crystal  theory  free energy of segregation to grain boundaries [eV]
Br impurity in Ag at T = 400 K  ML-DFT (r2SCAN)  -0.60
La impurity in Ni at T = 800 K  ML-DFT (r2SCAN)  -2.19